## non-crystalline Sn45Si15As24Se16 (at.%)
ML-r2SCAN+rVV10 results
remark: a learned potential made the glass
Young's modulus: 42 GPa

## ZrF4·3H2O [P-1, #2]
ML-r2SCAN+rVV10 results
electron effective mass m*: 14 m_e

## Sr2Cd2SbAsCl2 [P4/nmm, #129]
ML-r2SCAN meta-GGA results
heat of formation: -1.5 eV atom⁻¹

## CaTh2As [C2/m, #12]
ML-r2SCAN meta-GGA results
shear elastic modulus: 25 GPa

## PtSbO2Br [P21/m, #11]
ML-r2SCAN+rVV10 results
effective mass (holes): 0.9 m_e

## Pd5Tl2Sn [I4/mmm, #139], (1 0 7) surface plane
ML-RPBE results
ΔE_O (RPBE): 1.6 eV

## InSb/Mg0.8125Hg0.1875Se heterojunction, coherently strained to (001)-oriented InP
ML-HSE06 + SOC results
remark: this method failed a lab check
conduction-band offset (Hg0.1875Mg0.8125Se minus InSb): 0.1 eV

## non-crystalline Ge3As39Se53S5 (at.%)
ML-HSE06 hybrid DFT results
remark: a learned potential made the glass
predicted band gap excluding tail states: 2.2 eV

## La2RuSi [P41]
ML-PBEsol + SOC results
electrical resistivity at 300 K: 233 micro-ohm cm

## U2Zn2PdPtO12 [P42nm, #102]
ML-r2SCAN meta-GGA results
remark: without LO-TO splitting
top zone-centre optical mode: 770 1/cm

## lutetium tungstate [C2/c, #15], Mg atom occupying a Lu lattice site
ML-r2SCAN with HSE06 band edges results
remark: further charges may be stable
(0/-) level relative to the valence band maximum: 1.1 eV

## HfO2 with a Sr3Ir overlayer, with 7 O/nm² at the interface
ML-r2SCAN meta-GGA results
remark: a learned potential made the glass; this method failed a lab check
eWF: 3.4 eV